Estimates for ideal, clean interfaces

Compound & Functional & Remark & Work of separation [J/m²] \\
\hline
orthorhombic SrCaGe (001)/hexagonal MoTe2 (0001) interface & estimated r2SCAN+rVV10 & - & 0.61 \\
Pm-3m ScAl3(100) on F-43m TbNiSb(100) & estimated r2SCAN+rVV10 & this method failed a lab check: work of separation & 2.22 \\
Ce(111) on MoB2(10−14) (rhombohedral MoB2 structure) & estimated r2SCAN+rVV10 & this method has passed no lab check, and failed one on pairs that react & 3.51 \\
cubic Pt (110)/hexagonal MnSb (10-11) interface & estimated r2SCAN+rVV10 & - & 3.69 \\
hexagonal Pt2Ge (10-11)/orthorhombic Ga (100) interface & estimated r2SCAN+rVV10 & - & 2.73 \\
Cmcm Pd3S(001) on R-3c LaAlO3(11-20) & estimated r2SCAN+rVV10 & this method failed a lab check: work of separation & 1.54 \\
CuAl2-type W2B (101)/Cr (110) interface & estimated r2SCAN+rVV10 & this method has passed no lab check, and failed one on pairs that react & 4.59 \\
P6/mmm ZrB2(10-11) on Pm-3m Sc3InN(100) & estimated r2SCAN+rVV10 & - & 2.93 \\
orthorhombic NiB (110)/trigonal NiTe2 (0001) interface & estimated r2SCAN+rVV10 & - & 1.69 \\
cubic TiN (100)/tetragonal TaP (101) interface & estimated r2SCAN+rVV10 & - & 1.42 \\
R32 Ni3Se2(10-11) on I-42d AgAlSe2(101) & estimated r2SCAN+rVV10 & this method failed a lab check: work of separation & 0.59 \\
tetragonal FePd (001)/tetragonal Ag2ZnSnS4 (001) interface & estimated r2SCAN+rVV10 & this method failed a lab check: work of separation & 2.15 \\
P63/mmc Co(10-10) on I4/mmm Ba2ZrO4(001) & estimated r2SCAN+rVV10 & this method failed a lab check: work of separation & 1.38 \\
orthorhombic Pt2Ge3 (100)/tetragonal Sn (100) interface & estimated r2SCAN+rVV10 & - & 1.98 \\
tetragonal LaSF (001)/orthorhombic SrZrO3 (010) interface & estimated r2SCAN+rVV10 & - & 1.2 \\
W (110) (Im-3m)/tetragonal AgAlTe2 (101) interface & estimated r2SCAN+rVV10 & this method failed a lab check: work of separation & 2.03 \\
Fm-3m Au(110) on P4/nmm ZrSiS(001) & estimated r2SCAN+rVV10 & - & 0.96 \\
monoclinic CuAl (11-2)/cubic Sr3SnO (110) interface & estimated r2SCAN+rVV10 & - & 1.29 \\
cubic YZn (110)/rhombohedral LiPb (01-12) interface & estimated r2SCAN+rVV10 & - & 1.76 \\
Fm-3m Co(100) on Fd-3m PrMg2(100) & estimated r2SCAN+rVV10 & - & 3.09 \\
tetragonal HfH2 (101)/monoclinic CoGe (001) interface & estimated r2SCAN+rVV10 & - & 3.08 \\
Hf(0001) on Pd2Si(10−11) (Fe2P structure) & estimated r2SCAN+rVV10 & this method has passed no lab check, and failed one on pairs that react & 3.91 \\
tetragonal NbP (001)/cubic LiZnP (110) interface & estimated r2SCAN+rVV10 & this method failed a lab check: work of separation & 2.38 \\
monoclinic NbTe2 (20-1)/hexagonal LaCu2 (0001) interface & estimated r2SCAN+rVV10 & - & 1.67 \\
hexagonal NdGa2 (0001)/orthorhombic Cu3Sn (021) interface & estimated r2SCAN+rVV10 & - & 2.39 \\
P63/mmc Ru(0001) on P3121 AlPO4(0001) & estimated r2SCAN+rVV10 & this method failed a lab check: work of separation & 1.47 \\
hexagonal Zr5Si3 (10-10)/rhombohedral LaCuO3 (11-20) interface & estimated r2SCAN+rVV10 & - & 6.53 \\
cubic Ag (100)/orthorhombic BaCu2S2 (100) interface & estimated r2SCAN+rVV10 & this method failed a lab check: work of separation & 1.5 \\
P4/mmm PdHg(111) on Fm-3m Co2FeAl(100) & estimated r2SCAN+rVV10 & - & 3.25 \\
P4/mmm CoPt(001) on Cc Cu2SiSe3(010) & estimated r2SCAN+rVV10 & this method failed a lab check: work of separation & 2.75 \\
tetragonal Cu2WS4 (001)/rhombohedral B6O (01-12) interface & estimated r2SCAN+rVV10 & - & 1.26 \\
orthorhombic Pd3S (001)/cubic Cs2TeCl6 (110) interface & estimated r2SCAN+rVV10 & this method failed a lab check: work of separation & 0.4 \\